Estimates, from a fitted model

For each compound: ML-estimated enthalpy of formation from the elements [eV/atom]; ML-estimated total thermal conductivity [W/(m K)]
PdH2SO5: -1.2, 3.96
Ba3N2: -0.67, 1.12
BaZr0.96Ti0.04Si3O9: -3.3, 2.68
AgAsO2: -1.0, 1.17
CaPt3: -0.68, 34.4
YCd2F7: -3.2, 1.56
CeZr2O6: -3.7, 4.76
TmAl3Ni: -0.61, 25.3
Cd2Ge: 0.01, 12.1
Li2CdO2: -1.8, 6.0
Y2Pb2O7: -2.4, 1.76
AgIn: -0.07, 68
Ge(SO3)2: -1.4, 4.76
Li8MgH8S: -0.58, 4.45
CGaV2: -0.49, 31.2
Cu2P: -0.13, 36.6
Sc2NiO4: -3.1, 6.5
Al3F14K5: -3.6, 2.70
SbHgTe: -0.11, 1.00
Rh2SO6: -1.1, 7.8
SrInSiO4F: -3.0, 2.56
TaAu5: -0.04, 34.9
Li2Sm2EuO5: -3.2, 2.46
CoBi2O4: -1.3, 1.88